To the reader: each result here is what a machine-learned model estimates the named functional would give, not a calculation or measurement. Some random noise has been added.

The ML-estimated r2SCAN number for the relaxed work of adhesion of Ni(111) on bixbyite-type Y2O3(110) with a sheet density of 8.8e14 Cl atoms per cm² where the two meet (remark: not checked against measurements) is 0.3 J/m2.
When Pd at an interstitial site attached to the dopant-decorated vacancy Mg4V in silicon is treated with ML-estimated HSE06, the interstitial binding energy (relative to the existing neutral cluster and a distant neutral interstitial, positive if bound) is about 2.7 eV.
Q: What is the ML-estimated r2SCAN segregation energy (energy change on moving the dopant from inside the semiconductor to its most stable interface site) for Hf on Ge(110) with Mn at an interstitial site at the interface (remark: an idealized interface)? A: -3.0 eV.
The ML-estimated HSE06 prediction for the pairing energy (isolated neutral defects minus neutral pair, positive if bound) of the nearest-neighbour configuration of Ga at a site normally held by Ti and the N-on-O substitution in anatase TiO2 is 0.25 eV.
What does ML-estimated r2SCAN+rVV10 give for the work of separation of an overlayer of Al(111) on CrB-type VB(101) with H at a coverage of 0.30 ML at the buried interface (remark: this method has passed no lab check, and failed one on pairs that react)? 2.4 J/m².
Evaluating the solute segregation energy (energy with the dopant at its preferred interface site less that with it in the semiconductor) for a single In atom replacing Si located at the SiGe(110)/RhGe boundary (remark: an idealized interface) with ML-estimated r2SCAN gives -0.9 eV.
Within ML-estimated HSE06, the pair binding energy (energy of the isolated neutral defects minus that of the neutral pair) for interstitial Sc paired with an interstitial Pt atom at nearest-neighbour distance in wurtzite AlN comes to 2.87 eV.
Result for interstitial Sc as a nearest neighbour of one C atom in place of a host Si atom in SiGe, ML-estimated HSE06 level, binding energy (drop in energy from two distant neutral defects to one neutral pair): 0.7 eV.
Modelling a substitutional As atom located at the Ge(001)/amorphous SiO2 boundary (remark: an idealized interface; a learned potential made the glass) with ML-estimated r2SCAN, one finds that the interface segregation energy (lowest-energy interface site minus semiconductor bulk site) is about -1.1 eV.
For the separation energy per unit area (after relaxation, impurity kept on the side that minimizes the energy) for the interface between Nb(110) and BaF2(110) (fluorite structure) containing a sheet density of 1.3e15 N atoms per cm² (remark: this method failed a lab check: a work of adhesion's change between two substrates), the ML-estimated r2SCAN+rVV10 value is 0.93 J/m2.
For one In atom in place of a host Si atom at the boundary between Si(111) and a film of YB2 (remark: an idealized interface), ML-estimated r2SCAN gives the solute segregation energy (energy with the dopant at its preferred interface site less that with it in the semiconductor) as -0.7 eV.
With the ML-estimated r2SCAN functional, the segregation energy (minimum dopant energy over interface sites minus its energy within the semiconductor) for the Cl interstitial sitting between the ScGe film and the SiGe(001) surface (remark: an idealized interface) works out to -1.98 eV.
Turning to ZrSiO4 (I41/amd) containing an extra Mo atom between lattice sites and the Cr_i defect as nearest neighbours, the ML-estimated HSE06 defect-pair binding energy (all species neutral, positive for attraction) amounts to 1.6 eV.
Within ML-estimated r2SCAN, the relaxed separation energy per unit area for a layer of Tl(0001) on a substrate of Ti-ended 211 MAX-type Ti2AlN(0001) with 8.1e14 atoms/cm² of C sandwiched between them (remark: not checked against measurements) comes to 1.3 J/m².
In this work, the separation energy per unit area (after relaxation, impurity kept on the side that minimizes the energy) for Pt(001) in contact with La2SiO5(100) (X1 oxyorthosilicate structure) across an interface containing 2.9 atoms of F per square nanometre (remark: this method failed a lab check: a work of adhesion's change between two substrates) at the ML-estimated r2SCAN+rVV10 level is 1.17 J/m².
For Pb(001)/Ta-ended aluminium diboride-type TaB2(0001) with a sheet density of 4.0e14 S atoms per cm² between film and substrate (remark: this method has passed no lab check, and failed one on pairs that react), we find the ML-estimated r2SCAN+rVV10 relaxed separation energy per unit area to be 1.3 J/m2.
According to ML-estimated HSE06, the neutral binding energy (referenced to the two isolated neutral defects, positive if pairing is favoured) for the N interstitial paired with Y substituting for Ge at nearest-neighbour distance in germanium equals 2.4 eV.
When Ta substituting for Zn next to the Nb interstitial in InGaZnO4 (P2/m) is treated with ML-estimated HSE06, the neutral-pair binding energy is -0.33 eV.
